Estimates only: a machine-learned model predicted what each named method would give, and no value below is a calculation or measurement. Some random noise has been added.

Our ML-estimated DFT-r2SCAN estimate of the interfacial segregation energy for Be occupying one Si site located at the SiGe(100)/NbSi2 boundary (remark: an idealized interface) is about -0.79 eV.
Applied to one Sc atom in an interstitial position at the ZrGe (FeB type)/Si(100) interface (remark: an idealized interface), ML-estimated DFT-r2SCAN gives the segregation energy per atom (most stable interface position minus a position inside the semiconductor) as -3.7 eV.
When the Sn-on-Si substitution at the interface that Si(100) forms with NiB (remark: an idealized interface) is treated with ML-estimated DFT-r2SCAN, the best-site segregation energy is about -0.15 eV.
The short answer is that the ML-estimated DFT-r2SCAN interfacial segregation energy for the Cu interstitial at the interface of Si(100) with an overlayer of a-TaYO4 (remark: an idealized interface; a learned potential made the glass) is -0.25 eV.
For the BeAu/Si(111) heterointerface hosting a single H interstitial (remark: an idealized interface), we find the ML-estimated DFT-r2SCAN interface segregation energy to be -0.7 eV.
Method: ML-estimated DFT-r2SCAN; property: dopant segregation energy (positive if the dopant prefers the semiconductor interior to every interface site); structure: Hf at an interstitial site at the interface of Cr on Si(100) (remark: an idealized interface); value: -3.2 eV.
Applied to substitutional C at the Ge(100) face beneath a layer of Ti5Ge3 (remark: an idealized interface), ML-estimated DFT-r2SCAN gives the best-site segregation energy as about -2.34 eV.
If ML-estimated DFT-r2SCAN is used for an extra Pd atom between lattice sites located at the SiGe(100)/a-Ti0.6Zn0.4O1.6 boundary (remark: an idealized interface; a learned potential made the glass), the resulting interface segregation energy (referenced to the dopant inside the semiconductor, negative if the best interface site attracts it) is -0.9 eV.
